Machine-learning estimates, not calculations

cubic Nb3Au(111)/monoclinic YTaO4(001); surrogate r²SCAN+rVV10 (remark: this method failed a lab check: work of separation); separation work: 1.9 J/m^2
tetragonal TiGa3(112)/hexagonal Ti(10-11); surrogate r²SCAN+rVV10; separation work: 3.7 J/m^2
CuAu(101) on Sr-terminated SrZrO3(010) (orthorhombic perovskite type); surrogate r²SCAN+rVV10 (remark: this method failed a lab check: a work of adhesion's change between two substrates); ideal work of separation (W_sep): 0.9 J/m^2
4H SiC(0001)B/hexagonal AlN(0001)B; surrogate r²SCAN+rVV10; separation work: 3.7 J/m^2
Be(0001) on V2C(110) (ζ-Fe2N structure); surrogate r²SCAN+rVV10 (remark: this method has passed no lab check, and failed one on pairs that react); ideal work of separation (W_sep): 3.7 J/m^2
hexagonal ZrNi3(10-10)/TaN(11-20) (P-6m2); surrogate r²SCAN+rVV10; separation work: 4.6 J/m^2
tetragonal CoPt(101)/tetragonal Y2BiO2(101); surrogate r²SCAN+rVV10; separation work: 1.7 J/m^2
monoclinic TaAs2(10-1)/TaN(10-10) (P-62m); surrogate r²SCAN+rVV10; separation work: 2.3 J/m^2
cubic TbAs(100)/cubic Co2MnGe(100); surrogate r²SCAN+rVV10; separation work: 3 J/m^2
Ag(001) on B-terminated TiB2(0001) (aluminium diboride type); surrogate r²SCAN+rVV10 (remark: this method has passed no lab check, and failed one on pairs that react); ideal work of separation (W_sep): 2.8 J/m^2
cubic Pt(111)/orthorhombic Ru5Si3(100); surrogate r²SCAN+rVV10; separation work: 4.4 J/m^2
tetragonal BaNb4O6(100)/tetragonal BiOI(001); surrogate r²SCAN+rVV10 (remark: this method failed a lab check: work of separation); separation work: 0.8 J/m^2
monoclinic Ga4GeO8(001)/cubic GeTe(100); surrogate r²SCAN+rVV10; separation work: 0.5 J/m^2
cubic K2SiF6(110)/hexagonal Si3N4(10-10); surrogate r²SCAN+rVV10; separation work: 1 J/m^2
P21/c Co2Al9(001) on C2/m SrBi2O4(100); surrogate r²SCAN+rVV10 (remark: this method failed a lab check: work of separation); separation work: 0.6 J/m^2
rhombohedral PtCoO2(01-12)/rhombohedral GeTe(11-20); surrogate r²SCAN+rVV10 (remark: this method failed a lab check: work of separation); separation work: 1.2 J/m^2
Ir(001) on RuB2(210) (ruthenium diboride structure); surrogate r²SCAN+rVV10 (remark: this method has passed no lab check, and failed one on pairs that react); ideal work of separation (W_sep): 4.6 J/m^2
orthorhombic OsSb2(010)/monoclinic Cu2GeS3(010); surrogate r²SCAN+rVV10; separation work: 1.3 J/m^2
hexagonal MnBi(10-10)/orthorhombic Zn2SnO4(100) [spinel (110)]; surrogate r²SCAN+rVV10 (remark: this method failed a lab check: work of separation); separation work: 1.8 J/m^2
Pnma Nb2C(201) on Fm-3m YSb(100); surrogate r²SCAN+rVV10; separation work: 2.4 J/m^2
rhombohedral CaCO3(10-14)/trigonal ZrS2(0001); surrogate r²SCAN+rVV10; separation work: 0.3 J/m^2
I4/mmm Pt2Si(101) on P21/m TaSe3(10-1); surrogate r²SCAN+rVV10; separation work: 0.7 J/m^2
orthorhombic Ni2Si(001)/hexagonal ZrTe(10-11); surrogate r²SCAN+rVV10; separation work: 3.2 J/m^2
tetragonal MgSb2O6(001)/cubic ScPtSb(100); surrogate r²SCAN+rVV10; separation work: 3.4 J/m^2
orthorhombic ZrGeTe4(010)/orthorhombic Sr2Sn(001); surrogate r²SCAN+rVV10; separation work: 1 J/m^2
orthorhombic CoAsS(010)/orthorhombic Sr3Sn2O7(100); surrogate r²SCAN+rVV10; separation work: 0.7 J/m^2
tetragonal IrO2(110)/orthorhombic TiB(210); surrogate r²SCAN+rVV10; separation work: 4.7 J/m^2
tetragonal IrO2(100)/cubic PdAs2(100); surrogate r²SCAN+rVV10; separation work: 2.1 J/m^2
tetragonal Cu2CdGeTe4(110)/cubic BeS(110); surrogate r²SCAN+rVV10; separation work: 0.4 J/m^2
NiAl(110) on Ti-terminated Ti2AlN(0001) (211 MAX type); surrogate r²SCAN+rVV10 (remark: this method has passed no lab check, and failed one on pairs that react); ideal work of separation (W_sep): 4.5 J/m^2
cubic ScNi2(110)/cubic C(110); surrogate r²SCAN+rVV10 (remark: this method failed a lab check: work of separation); separation work: 4.8 J/m^2
tetragonal HfO2(001)/orthorhombic K2PtS2(011); surrogate r²SCAN+rVV10; separation work: 0.5 J/m^2